# Properties predicted by machine learning

With ML-r2SCAN meta-GGA, we obtain for tetragonal ZrNb₂Si₂ [P4/mbm] a mean ε2 over 800–2500 nm (interband only, no Drude term) of 41. With ML-r2SCAN meta-GGA, we obtain for hexagonal CoIrIn [P6̄2m] a mean ε2 over 800–2500 nm (interband only, no Drude term) of 39.